{"formula": "Dy3Y2S7", "sg": "C2/m, No. 12", "xc": "ML-r2SCAN+rVV10, from the Fermi surface", "mean intraband plasma frequency [eV]": 2.28}
{"formula": "CaHf2TiAl3Cu9", "sg": "P4mm, No. 99", "xc": "ML-r2SCAN meta-GGA", "bare plasma frequency ωpl [eV]": 3.44}
{"formula": "Na2Hf3B3Ir9Pt4", "sg": "R-3m, No. 166", "xc": "ML-r2SCAN meta-GGA", "bare plasma frequency ωpl [eV]": 3.29}
{"formula": "MgInSi", "sg": "P21/c, No. 14", "xc": "ML-r2SCAN meta-GGA", "bare plasma frequency ωpl [eV]": 4.23}
{"formula": "YZrGa2Au4", "sg": "C2/m", "xc": "ML-r2SCAN meta-GGA", "bare plasma frequency ωpl [eV]": 4.03}
{"formula": "Ca2CoAuN", "sg": "P4/mmm, No. 123", "xc": "ML-r2SCAN meta-GGA", "bare plasma frequency ωpl [eV]": 3.39}
{"formula": "MoFeRh6", "sg": "P4/mmm, No. 123", "xc": "ML-r2SCAN meta-GGA", "bare plasma frequency ωpl [eV]": 4.80}
{"formula": "Sc4NbN5", "sg": "R-3m, No. 166", "xc": "ML-r2SCAN meta-GGA", "bare plasma frequency ωpl [eV]": 3.87}
{"formula": "Sc2Pt5Ga", "sg": "Cmmm, No. 65", "xc": "ML-r2SCAN meta-GGA", "bare plasma frequency ωpl [eV]": 3.20}
{"formula": "Ba4SrAs3O12", "sg": "Im-3m", "xc": "ML-r2SCAN meta-GGA", "bare plasma frequency ωpl [eV]": 1.78}
{"formula": "NaV3S6", "sg": "P-31m, No. 162", "xc": "ML-r2SCAN+rVV10, from the Fermi surface", "mean intraband plasma frequency [eV]": 1.52}
{"formula": "Hf32C31", "sg": "Pm-3m, No. 221", "xc": "ML-r2SCAN meta-GGA", "bare plasma frequency ωpl [eV]": 3.03}
{"formula": "Ti18Al2Ni9Sn4Ir", "sg": "C2/m, No. 12", "xc": "ML-r2SCAN meta-GGA", "bare plasma frequency ωpl [eV]": 1.46}
{"formula": "CoBe4Si", "sg": "P-6m2, No. 187", "xc": "ML-r2SCAN meta-GGA", "bare plasma frequency ωpl [eV]": 3.73}
{"formula": "La9Hf3Ge5Bi", "sg": "Immm, No. 71", "xc": "ML-r2SCAN meta-GGA", "bare plasma frequency ωpl [eV]": 1.76}
{"formula": "CaZnGePd3C2", "sg": "P4/nmm, No. 129", "xc": "ML-r2SCAN meta-GGA", "unscreened plasma frequency ωp from the r²SCAN functional [eV]": 4.04}
{"formula": "Ni2Cu6Ga", "sg": "R-3m, No. 166", "xc": "ML-r2SCAN meta-GGA", "bare plasma frequency ωpl [eV]": 5.84}
{"formula": "InSc2SnO8", "sg": "Pmmn, No. 59", "xc": "ML-r2SCAN meta-GGA", "bare plasma frequency ωpl [eV]": 1.20}
{"formula": "Y3Cu4Rh4F2", "sg": "I4/mmm, No. 139", "xc": "ML-r2SCAN meta-GGA", "bare plasma frequency ωpl [eV]": 3.16}
{"formula": "Y2MgCu9", "sg": "R-3m, No. 166", "xc": "ML-r2SCAN meta-GGA", "bare plasma frequency ωpl [eV]": 4.20}
{"formula": "SrGd2YSe4", "sg": "P2/m", "xc": "ML-r2SCAN+rVV10", "bare plasma frequency ωpl [eV]": 4.01}
{"formula": "Pd3Si", "sg": "Pnma, No. 62", "xc": "ML-r2SCAN meta-GGA", "bare plasma frequency ωpl [eV]": 2.85}
{"formula": "YScSi3Pt2Se", "sg": "P-4m2, No. 115", "xc": "ML-r2SCAN meta-GGA", "bare plasma frequency ωpl [eV]": 3.54}
{"formula": "In2AlTe8", "sg": "C2/m", "xc": "ML-r2SCAN meta-GGA", "bare plasma frequency ωpl [eV]": 2.35}